# Learned estimates of DFT results for possibly hypothetical materials

compound; functional; interface dipole [eV]
P2_1/m PbTi3O7(001) with a R3m molybdenum disulfide (0001) overlayer; ML-r²SCAN+rVV10; -0.12